Neural-network predictions for known or invented materials

Q: What does ML-r2SCAN give for a La$_{2}$Ni$_{3}$/AlGaAs$_{2}$(110) Schottky contact?
A: The specific interfacial energy is -1.52 J/m^2.

Q: What does ML-r2SCAN+rVV10 with HSE06 band edges give for the rhombohedral Y$_{2}$C(0001)/tetragonal CuAlS$_{2}$(110) interface (remark: this method failed a lab check)?
A: The electron Schottky barrier is 0.97 eV.

Q: What does ML-r2SCAN give for Na$_{5}$CuF$_{8}$ (space group Cmmm)?
A: The hole mass is 26.0 mₑ.

Q: What does ML-r2SCAN give for Cd$_{3}$Y$_{2}$Ge$_{3}$O$_{12}$ (space group I4$_{1}$/a) (remark: without LO-TO splitting)?
A: The highest Γ-point phonon frequency is 785 cm-1.

Q: What does ML-r2SCAN with HSE06 band edges give for a Co$_{2}$Si/4H-SiC(0001) Schottky contact (remark: this method failed a lab check)?
A: The electron Schottky barrier is 1.43 eV.

Q: What does ML-r2SCAN+rVV10 give for Cs$_{4}$AgBr$_{5}$ (space group Immm)?
A: The formation energy is -1.72 eV atom⁻¹.

Q: What does ML-r2SCAN give for TmMg$_{3}$Pt$_{2}$ (space group P$\bar{6}$2m)?
A: The shear modulus μ is 29.0 GPa.

Q: What does ML-r2SCAN+rVV10 with HSE06 band edges give for monolayer WSe2 on ZrN(100) (remark: this method failed a lab check)?
A: The electron Schottky barrier is 0.31 eV.

Task: estimate the ML-r2SCAN result for an isolated Sn solute atom in Rh (elemental rhodium) (space group Fm$\bar{3}$m).
Answer: solution energy referenced to the solute's elemental chemical potential -0.70 eV

Task: estimate the ML-r2SCAN+U, with HSE06's ε∞ result for Sr$_{3}$CoInO$_{6}$ (space group R$\bar{3}$c).
Answer: static k value 11.9

Q: What does ML-HSE06 give for Be31ZnC16 (space group I-43m)?
A: The ion-clamped dielectric constant is 7.29.

Q: What does ML-RPBE give for the (10-11) surface of NpAl2 (space group P6/mmm)?
A: The ΔE$_{ads}$(CH$_{3}$) at the RPBE level is 0.51 eV.